Machine-learning estimates, not calculations

When a selenium–tantalum defect pair (Se_O–Ta_Hf) in polar orthorhombic HfO2 (Pca2_1) is calculated with ML-estimated HSE06, the association energy ((Se_O-Ta_Hf)^-5 formed from Se_O^0 + Ta_Hf^-5, > 0 is attractive) is 1.07 eV. When a lithium dopant on a gallium site complexed with vanadium in an interstitial position in monoclinic Ga2O3 is calculated with estimated HSE06, the association energy ((Li_Ga-vanadium_i)^+3 formed from Li_Ga^0 + vanadium_i^+3, > 0 is attractive) is 2.1 eV. We ran ML-predicted HSE06 on a phosphorus–vacancy defect pair (P_O–Va_Zr) in monoclinic ZrO2 and found that its association energy ((P_O-Va_Zr)^+5 formed from P_O^+5 + Va_Zr^0, > 0 is attractive) is 6.94 eV.